Machine-learning estimates for materials that may not exist (not first-principles results):

formula & space group & case & functional & remark & result \\
\hline
Mg2SiS2O2 & Pmmn & (001) surface, from the bulk band edges & ML-HSE06 & - & ionization potential 6.90 eV \\
(20-1)-oriented monoclinic Mg6Al19Si6Pd3Au2 surface & #8 & - & ML-r2SCAN & - & work function 4.16 eV \\
amorphous 80.4SiO2·10.3ZrO2·3.1K2O·6.2MgO & - & - & ML-r²SCAN+rVV10 & a learned potential made the glass & formation energy -3.02 eV/atom \\
monoclinic Ir4TiSi & #11 & - & ML-r2SCAN & - & shear modulus 145 GPa \\